Surrogate-model predictions

According to ML-estimated HSE06, Ba at a Hf site next to Fe on the Hf site in monoclinic HfO2 has an energy released by the reaction Ba_Hf(-1) + Fe_Hf(-1) → Ba_Hf–Fe_Hf(-2) of 0.85 eV.
At the surrogate HSE06 level, Cl on C's site next to Sc on Si's site in 4H-SiC shows an energy released by the reaction Cl_C(+3) + Sc_Si(-1) → Cl_C–Sc_Si(+2) of 2.28 eV.